Neural-network predictions:

ZnNd2SrO5 (I4/mcm, tetragonal), (102) facet by ML-r²SCAN+rVV10 (remark: 4f levels left out) => ionization potential 4.71 eV
C14H19NO (Pc, monoclinic), (110) facet, from the bulk band edges by ML-DFT-r2SCAN => ionization potential 5.40 eV
AuCu3 on Ge(110) by ML-DFT-r2SCAN => interface energy 0.84 J/m²
TaTiSi (I4/mmm, tetragonal) by ML-DFT-r2SCAN => plasma frequency 4.02 eV
TaScC2 (R-3m, rhombohedral) by ML-DFT-r2SCAN => bulk modulus 244 GPa
rhombohedral RbLuSe2(10-11) deposited on ζ-Fe2N-type W2C(010) by ML-r²SCAN+rVV10 (remark: this method failed a lab check) => work of separation 1.34 J/m²
WHf3O (Cmcm, orthorhombic), (010) facet by ML-DFT-r2SCAN => work function 3.61 eV
Zn3AgCa (I4mm, tetragonal) by ML-DFT-r2SCAN => formation energy -0.21 eV per atom